ML-r²SCAN predicts that a (023) slab of Ir3SrBa2O12 (Cm, #8) has a surface formation energy of 0.72 J/m2.
ML-r²SCAN gives a (001) slab of Ni4Mg18Li17 (I4/mmm, #139) a WF of 3.01 eV.
ML-r²SCAN predicts that a (110) slab of Cu8MgSb8 (P4/mmm, #123) has a surface formation energy of 0.39 J/m2.
ML-r2SCAN+rVV10 predicts that a film of monoclinic LaNbO4(110) on cubic MgO(100) (remark: this method failed a lab check) has a work per unit area to separate the interface into two free surfaces of 0.78 J/m2.